Surrogate-model predictions for materials that may not exist:

According to ML-r²SCAN, BaLi₂Mg₄Si₂ [#115] has a shear elastic modulus of 31 GPa.

At the ML-r²SCAN level, Ca4Y3Ga [Pmm2] shows a shear elastic modulus of 17 GPa.

At the ML-r2SCAN+rVV10 level, Lu₆Al₂C [#123] shows a shear elastic modulus of 57 GPa.

According to ML-r2SCAN+D4, As₃Te₂Se [#164] has a shear elastic modulus of 23 GPa.

According to ML-r²SCAN, MoMn2Al5 [P3] has a shear elastic modulus of 81 GPa.

At the ML-r²SCAN level, Sr₂PrRuO₆ [#12] shows a shear elastic modulus of 47 GPa.

At the ML-r²SCAN level, Hf₂Ti₂O [#123] shows a shear elastic modulus of 85 GPa.

At the ML-r²SCAN level, Eu₃CrTc [#221] shows a shear elastic modulus of 18 GPa.